Surrogate-model predictions

formula	theory	remark	work of separation [J/m²]
Co(0001) deposited on Ni2Si(210)	ML-predicted r²SCAN+rVV10	this method has passed no lab check, and failed one on pairs that react	4.42
film of α-W(110) on tetragonal ZnF2(100)	ML-predicted r²SCAN+rVV10	this method failed a lab check: work of separation	2
film of orthorhombic HfSi2(010) on face-centered cubic Ni(111)	ML-predicted r²SCAN+rVV10	-	4.73
film of bcc Nb(110) on cubic LaPd3(100)	ML-predicted r²SCAN+rVV10	-	4.3
film of cubic MgSe(100) on tetragonal ZnGeP2(100)	ML-predicted r²SCAN+rVV10	-	0.7
film of tetragonal NbP(001) on C49 ZrSi2(001)	ML-predicted r²SCAN+rVV10	-	3.71
film of β′-TaRu(101) on orthorhombic AlGaN2(010) [wurtzite (10-10)]	ML-predicted r²SCAN+rVV10	this method failed a lab check: work of separation	3.16
film of hexagonal AlN(11-20) on α-CdP2(010)	ML-predicted r²SCAN+rVV10	-	0.73
film of orthorhombic W2C(111) on β′-TaRu(101)	ML-predicted r²SCAN+rVV10	-	4.71
Pm-3n Mo3Ge(110) on P63/mmc LiNbO2(0001)	ML-predicted r²SCAN+rVV10	this method failed a lab check: work of separation	1.62
film of hexagonal NbB2(10-11) on CsCl-type TbZn(110)	ML-predicted r²SCAN+rVV10	-	2.87
film of α-W(111) on D8m V5Si3(110)	ML-predicted r²SCAN+rVV10	-	5.13
film of orthorhombic TiGe2(111) on cubic LaS(100)	ML-predicted r²SCAN+rVV10	-	1.43
film of cubic ScPt3(111) on layered LiNbO2(0001)	ML-predicted r²SCAN+rVV10	this method failed a lab check: work of separation	1.54
Tl(0001) deposited on Ca-ended CaTiO3(010)	ML-predicted r²SCAN+rVV10	this method failed a lab check: a work of adhesion's change between two substrates	0.48
R-3m Cs2O(0001) on P4/mmm K2PtCl4(100)	ML-predicted r²SCAN+rVV10	-	0.33